Note: every value here is a machine-learned estimate of the named method's result; none was calculated or measured. Some random noise has been added.

Note on Cu(001) in contact with N-terminated TaN(101̄2) (tungsten carbide structure) across an interface containing 2.2 atoms of O per square nanometre (remark: this method has passed no lab check, and failed one on pairs that react): interfacial work of separation with ML-r2SCAN+rVV10 is 1.8 J m⁻².
ML-HSE06 hybrid DFT binding energy (positive if they attract) (between neutral defects) for the Br_O-Se_O complex in ferroelectric orthorhombic HfO₂: about 0.2 eV.
Based on ML-HSE06 hybrid DFT, the E_b (neutral defects, isolated defects minus complex) for interstitial Na next to interstitial Zn in wurtzite BeO (P63mc) is estimated at 1.18 eV.
In the case of one S atom in an interstitial position sitting between the Sb (arsenic type) film and the Si(100) surface (remark: an idealized interface), the interfacial segregation energy (energy at the preferred interface site, taking the semiconductor interior as zero) from ML-r2SCAN meta-GGA is about -2.2 eV.
The full dissociation energy (cost of separating the cluster into a vacancy and individual dopants, all neutral) for a vacant site bordered by one Te and one B in substitutional positions in elemental silicon-I, according to ML-HSE06 hybrid DFT, is 3.63 eV.
ML-r2SCAN meta-GGA predicts the dopant segregation energy (positive if the dopant prefers the semiconductor interior to every interface site) for the Zr interstitial in the interfacial region of NiGa (CsCl type)/Si(100) (remark: an idealized interface) to be -2.49 eV.
The Eb for neutral pair from neutral constituents (isolated defects minus complex) for Ni on Ge's site next to interstitial Ru in zinc-blende SiGe (F-43m, an ordered alloy), according to ML-HSE06 hybrid DFT, is 1.96 eV.
Checked the ML-HSE06 hybrid DFT defect-pair binding energy for a complex of the Cl-on-Se substitution and the Au_Mo substitutional defect at nearest-neighbour separation in monolayer MoSe₂ (remark: all defects neutral) and got 2.21 eV.
We report the ML-r2SCAN meta-GGA interfacial dopant segregation energy for the F_i defect placed at the Zr₅Si₃-on-Si(111) interface (remark: an idealized interface) as about -2.8 eV.
System: the Sc_Ge-Bi_Ge complex in zinc-blende Si0.5Ge0.5 (F-43m, ordered alloy); functional: ML-HSE06 hybrid DFT; association energy (neutral defects, isolated defects minus complex): 1.3 eV.
The ML-r2SCAN meta-GGA number for the segregation energy per atom (most stable interface position minus a position inside the semiconductor) of the LaGa₂/Si(100) heterointerface hosting the Zn-on-Si substitution (remark: an idealized interface) is about -1.79 eV.
